Estimates, from a fitted model

For each compound: ML-estimated C_11 [gigapascals]; ML-estimated volume per atom [Å³]; ML-estimated enthalpy of formation [eV/atom]
Co0.95Ni0.05 (P6_3/mmc): 283 11.1 0.00